These calculated values have been blurred a little, so none is exact

Within approximate r²SCAN, Ru migration by the interstitial mechanism in GeO2 [P3121] (α-quartz, charge +1, unpaired electrons: 3) is found to have a migration barrier height along [0 0 1] of 0.29 eV. Within approximate HSE, the La–W complex (La(Hf)–W(Hf)) in HfZrO4 [Pc] (alloy in an ordered configuration) is found to have a charge-state transition level (0/1−) under the CBM of 2.03 eV. The P–vacancy complex (P(N)–V(Ga)) in GaN was studied in approximate HSE (remark: P_N–v_Ga can rearrange into a lower defect), where its charge-state transition level (1−/2−) referenced to the VBM equals 2.52 eV. Within approximate HSE, the N–H complex (N(O)–H(i)) in monoclinic HfO2 [P21/c] is found to have an E_bind (positive means attraction) for N(O)^1- + H(i)^1- -> (N(O)–H(i))^2- of -0.57 eV. Within approximate HSE, Be on Al's site next to a vacancy of N in wurtzite AlN [P63mc] is found to have a charge-state transition level (1+/0) referenced to the VBM of 1.43 eV. Migration of the Ge(Y)–V(Y) pair in bixbyite Y2O3 (2- charge state) was studied in approximate r²SCAN, where its barrier to long-range migration in three dimensions equals 2.41 eV. Within approximate HSE, the F–F complex (F(i)–F(i)) in Ge is found to have a charge-state transition level (0/2−) referenced to the VBM of 0.52 eV. Ti on In's site next to Zn on In's site in bixbyite In2O3 [Ia-3] was studied in approximate HSE, where its E_bind (positive means attraction) for Fermi energy at the conduction band edge equals 0.46 eV. Within approximate HSE, the Al–H complex (Al(Si)–H(i)) in β-Si3N4 [P63/m] is found to have an E_bind (positive means attraction) for neutral pair from neutral constituents of 4.47 eV. Within approximate r²SCAN, Ta migration by the interstitial mechanism in Al2O3 [C2/m] (θ-phase, charge +2, unpaired electrons: 1) is found to have a migration barrier height along [0 0 1] of 2.18 eV. Migration of the Cu interstitial in α-quartz SiO2 (1+ charge state) was studied in approximate r²SCAN, where its migration barrier height along [0 0 1] equals 0.26 eV. Migration of the Ta(Nb)–V(Nb) pair in Nb was studied in approximate r²SCAN, where its barrier to long-range migration in three dimensions equals 0.67 eV. The Au–S complex (Au(Si)–S(Si)) in Si was studied in approximate HSE, where its E_bind (positive means attraction) for Au(Si)^1- + S(Si)^1+ -> (Au(Si)–S(Si))^0 equals 1.95 eV. Within approximate HSE, the Al–Si complex (Al(B)–Si(B)) in h-BN is found to have an E_bind (positive means attraction) for Al(B)^0 + Si(B)^1- -> (Al(B)–Si(B))^1- of 1.23 eV. The As–P complex (As(Te)–P(Te)) in CdTe was studied in approximate HSE (remark: a lower state of As_Te–P_Te(+1) may be missing), where its charge-state transition level (2+/1+) under the CBM equals 1 eV. The H–H complex (H(i)–H(i)) in ZnTe was studied in approximate HSE, where its E_bind (positive means attraction) for H(i)^1- + H(i)^1+ -> (H(i)–H(i))^0 equals 2.84 eV. The Al–C complex (Al(Zr)–C(O)) in monoclinic ZrO2 was studied in approximate HSE, where its charge-state transition level (1+/3−) referenced to the VBM equals 3.62 eV. The Mg–Si complex (Mg(C)–Si(C)) in cubic diamond (C) was studied in approximate HSE, where its E_bind (positive means attraction) for Mg(C)^1- + Si(C)^0 -> (Mg(C)–Si(C))^1- equals -0.1 eV. Within approximate r²SCAN, migration of the Mn interstitial in ZnSe (1+ charge state, unpaired electrons: 4) is found to have a barrier to long-range migration in three dimensions of 0.4 eV. The Hf–Zr complex (Hf(La)–Zr(La)) in hexagonal La2O3 [P-3m1] was studied in approximate HSE, where its charge-state transition level (2+/0) referenced to the VBM equals 4.92 eV. Within approximate HSE, the W–H complex (W(Mo)–H(i)) in 2H-MoS2 [P63/mmc] is found to have a charge-state transition level (0/1−) referenced to the VBM of 1.7 eV. Migration of the Cr interstitial in AlAs (1+ charge state, unpaired electrons: 5) was studied in approximate r²SCAN, where its barrier to long-range migration in three dimensions equals 0.83 eV. The Al–vacancy complex (Al(Sc)–V(O)) in cubic Sc2O3 [Ia-3] was studied in approximate HSE, where its E_bind (positive means attraction) for Al(Sc)^0 + V(O)^2+ -> (Al(Sc)–V(O))^2+ equals 0.79 eV. Within approximate HSE, the B–F complex (B(C)–F(i)) in 4H-SiC is found to have an E_bind (positive means attraction) for B(C)^0 + F(i)^1+ -> (B(C)–F(i))^1+ of 1.97 eV. Within approximate HSE, the Al–vacancy complex (Al(Ti)–V(O)) in anatase TiO2 [I41/amd] is found to have an E_bind (positive means attraction) for Fermi energy at the conduction band edge of 0.34 eV. The S–Li complex (S(O)–Li(i)) in ZnO was studied in approximate HSE, where its E_bind (positive means attraction) for S(O)^0 + Li(i)^1+ -> (S(O)–Li(i))^1+ equals 0.39 eV. Within approximate HSE, an In vacancy (V(In)) in InGaZnO4 [P2/m] (alloy in an ordered configuration) is found to have a charge-state transition level (2−/3−) referenced to the VBM of 0.98 eV. Within approximate HSE, B on Si's site next to Si on Hf's site in HfSiO4 [I41/amd] is found to have a charge-state transition level (0/1−) referenced to the VBM of 1.07 eV. The Na–vacancy complex (Na(Sn)–V(O)) in alpha-SnO [P4/nmm] was studied in approximate HSE (remark: at or just beyond a band edge in HSE06), where its charge-state transition level (1+/1−) under the CBM equals -0.39 eV. Within approximate HSE, migration of the Ni interstitial in MgO (2+ charge state, unpaired electrons: 2) is found to have a barrier to long-range migration in three dimensions of 0.41 eV. Be on Ga's site next to Li on Ga's site in beta-Ga2O3 [C2/m] was studied in approximate HSE, where its E_bind (positive means attraction) for Be(Ga)^1- + Li(Ga)^0 -> (Be(Ga)–Li(Ga))^1- equals 0.61 eV. Within approximate HSE, the Cl–Cl complex (Cl(S)–Cl(S)) in 2H-WS2 [P63/mmc] is found to have a charge-state transition level (1+/0) referenced to the VBM of 1.15 eV.